ZrTiSbSn in P3m1, #156 was studied in ML-r2SCAN, where its elastic constant (C13) equals 69 GPa.

Within ML-r2SCAN, Ca2Co4Ge3Si in P-4m2, #115 is found to have an elastic constant (C13) of 78 GPa.

MnTeSe3 in Pmna was studied in ML-r2SCAN+rVV10, where its elastic constant (C13) equals 18 GPa.

Hf3CoIrCuIn3 in P-6, #174 was studied in ML-r2SCAN, where its elastic constant (C13) equals 107 GPa.

Within ML-r2SCAN, K2CrF8 in P-1, #2 is found to have an elastic constant (C13) of 15 GPa.

Bi4S3 in R-3m, #166 was studied in ML-r2SCAN+rVV10, where its elastic constant (C13) equals 25 GPa.

Within ML-r2SCAN, Ba3SrCa8Ga8B8 in Pmmm, #47 is found to have an elastic constant (C13) of 22 GPa.

YIrB in P-6m2, #187 was studied in ML-r2SCAN, where its elastic constant (C13) equals 109 GPa.

Ir6SnGe in P4/nbm, #125 was studied in ML-r2SCAN, where its elastic constant (C13) equals 217 GPa.

Zn3Lu2(SeO3)6 in P21/c, #14 was studied in ML-r2SCAN+U, where its elastic constant (C13) equals 37 GPa.

Within ML-r2SCAN+U, EuCrF6 in R-3, #148 is found to have an elastic constant (C13) of 22 GPa.

LaZrIn6 in P4/mmm, #123 was studied in ML-r2SCAN, where its elastic constant (C13) equals 46 GPa.

Within ML-r2SCAN, YRh4Sn3 in P4/mmm, #123 is found to have an elastic constant (C13) of 123 GPa.

BaCa2YTe4 in P2/m was studied in ML-r2SCAN+rVV10, where its elastic constant (C13) equals 34 GPa.

Within ML-r2SCAN, Er4MnOS6 in P63mc, #186 is found to have an elastic constant (C13) of 57 GPa.

MnAu5As in P4/mmm, #123 was studied in ML-r2SCAN, where its elastic constant (C13) equals 109 GPa.

Within ML-r2SCAN+rVV10 and r2SCAN, Er3GaS6 in Pnnm, #58 is found to have an elastic constant (C13) of 57 GPa.

CaHgCd2Se4 in I-42m, #121 was studied in ML-r2SCAN+rVV10, where its elastic constant (C13) equals 42 GPa.

Sr2Ni2Ag in Immm, #71 was studied in ML-r2SCAN, where its elastic constant (C13) equals 35 GPa.

Within ML-r2SCAN+U, Ca2Mn3F12 in P-1, #2 is found to have an elastic constant (C13) of 35 GPa.

Within ML-r2SCAN, Mn3RuSi2 in Pmc21, #26 is found to have an elastic constant (C13) of 85 GPa.

Within ML-r2SCAN+rVV10 and r2SCAN, FrBiSnS4 in P212121, #19 is found to have an elastic constant (C13) of 12 GPa.

Mg5RhCu4 in P4/mmm, #123 was studied in ML-r2SCAN, where its elastic constant (C13) equals 70 GPa.

Zn3Pb9O16 in P-4m2, #115 was studied in ML-r2SCAN+U and HSE06, where its elastic constant (C13) equals 67 GPa.